Machine-learning estimates, not calculations

[estimated hybrid DFT (HSE06)] baddeleyite-type HfO2, phosphorus-on-hafnium substitution complexed with a barium-on-hafnium substitution (PHf–BaHf) (remark: shallow levels aren't counted): (-1/-3) thermodynamic transition level above the valence band edge = 4.56 eV